Surrogate-model predictions

When Y2GeO5(20-1) on top of ZnF2(110) is calculated with surrogate r2SCAN+rVV10, the W_sep is 1.21 J m-2.
We ran surrogate r2SCAN+rVV10 on Nb3Te(110) on top of NdAlO3(01-12) (remark: this method failed a lab check: work of separation) and found that its W_sep is 2.03 J m-2.
We ran surrogate r2SCAN+rVV10 on AlB2(10-11) on top of ZrSi2(021) and found that its W_sep is 2.12 J m-2.
We ran surrogate r2SCAN+rVV10 on P63/mmc Tc(0001) on Fm-3m Pt(100) and found that its W_sep is 5.22 J m-2.
We ran surrogate r2SCAN+rVV10 on Ru(0001) on top of RbErO2(0001) (remark: this method failed a lab check: work of separation) and found that its W_sep is 0.45 J m-2.
We ran surrogate r2SCAN+rVV10 on P63/mmc Pt2Si3(10-10) on Cmcm NiB(111) and found that its W_sep is 2.22 J m-2.
When Dy(10-10) on top of YRh2(111) is calculated with surrogate r2SCAN+rVV10, the W_sep is 3.29 J m-2.
We ran surrogate r2SCAN+rVV10 on Fe3C(110) on top of Ir3Si(101) and found that its W_sep is 4.63 J m-2.
We ran surrogate r2SCAN+rVV10 on HfB2(10-11) on top of Ti3Al(10-10) and found that its W_sep is 4.18 J m-2.
When ZrSi(001) on top of AlGaN2(100) [wurtzite (11-20)] is calculated with surrogate r2SCAN+rVV10 (remark: this method failed a lab check: work of separation), the W_sep is 2.11 J m-2.
When BN(0001) (layered boron nitride structure) with a Hf(0001) overlayer is calculated with surrogate r2SCAN+rVV10 (remark: this method failed its lab check), the W_sep is 0.43 J m-2.
When YB2(11-20) on top of ScSe(100) is calculated with surrogate r2SCAN+rVV10, the W_sep is 2.05 J m-2.
When I4/mmm TaNi2(110) on P-3m1 TiTe2(0001) is calculated with surrogate r2SCAN+rVV10, the W_sep is 1.61 J m-2.
We ran surrogate r2SCAN+rVV10 on Ru(0001) on top of IrGe4(0001) and found that its W_sep is 3.51 J m-2.
We ran surrogate r2SCAN+rVV10 on Amm2 KNbO3(100) on Pbam Bi2Al4O9(001) and found that its W_sep is 0.46 J m-2.
We ran surrogate r2SCAN+rVV10 on P42/mnm TiO2(100) on Cmc21 Mg2PN3(100) and found that its W_sep is 0.83 J m-2.
We ran surrogate r2SCAN+rVV10 on PtF4(100) on top of FeSe2(001) and found that its W_sep is 1.6 J m-2.
We ran surrogate r2SCAN+rVV10 on HfN(100) on top of Ta2C(10-10) and found that its W_sep is 4.15 J m-2.
When Rh(100) on top of OsP2(101) is calculated with surrogate r2SCAN+rVV10 (remark: this method failed a lab check: work of separation), the W_sep is 4.15 J m-2.
When Co2B(101) on top of Ca3SiO(100) is calculated with surrogate r2SCAN+rVV10 (remark: this method failed a lab check: work of separation), the W_sep is 1.86 J m-2.
When Ni2Ge(100) on top of GeAsSe(001) is calculated with surrogate r2SCAN+rVV10 (remark: this method failed a lab check: work of separation), the W_sep is 1.13 J m-2.
When R-3m CdCl2(0001) on Fm-3m K2PdCl6(110) is calculated with surrogate r2SCAN+rVV10, the W_sep is 0.13 J m-2.
We ran surrogate r2SCAN+rVV10 on ZrTe(10-10) on top of Pt(110) and found that its W_sep is 2.33 J m-2.
When Pm-3m FeRh(111) on I4/mmm Ba2PbO4(110) is calculated with surrogate r2SCAN+rVV10 (remark: this method failed a lab check: work of separation), the W_sep is 3.16 J m-2.
When Ir(111) on top of B6As(0001) is calculated with surrogate r2SCAN+rVV10 (remark: this method failed a lab check: work of separation), the W_sep is 3.98 J m-2.
We ran surrogate r2SCAN+rVV10 on MgBr2(0001) on top of Ag3PSe4(010) and found that its W_sep is 0.21 J m-2.
When Fm-3m Li2Se(110) on I-42d CuGaS2(110) is calculated with surrogate r2SCAN+rVV10, the W_sep is 0.56 J m-2.
We ran surrogate r2SCAN+rVV10 on NdGa2(10-12) on top of rhombohedral MoS2(0001) (remark: this method failed a lab check: work of separation) and found that its W_sep is 0.99 J m-2.
When Mo2GaC(10-12) on top of YSi(010) is calculated with surrogate r2SCAN+rVV10, the W_sep is 2.28 J m-2.
When Pt(111) on top of MoP(10-10) is calculated with surrogate r2SCAN+rVV10, the W_sep is 4.08 J m-2.
When Ru7B3(0001) on top of Bi2Te2S(0001) is calculated with surrogate r2SCAN+rVV10 (remark: this method failed a lab check: work of separation), the W_sep is 2.02 J m-2.
When Ti2O(0001) on top of TiSb2(112) is calculated with surrogate r2SCAN+rVV10, the W_sep is 3.27 J m-2.